Hf<sub>2</sub>ZrPt<sub>4</sub>Sb<sub>4</sub> (I-42m, no. 121), at a temperature of 300 K; ML-DFT (r2SCAN); % of heat-carrying phonon scattering from 4ph processes: 3.1
CdCaVF<sub>6</sub> (Fddd, no. 70), at a temperature of 300 K; ML-r²SCAN+U; % of heat-carrying phonon scattering from 4ph processes: 13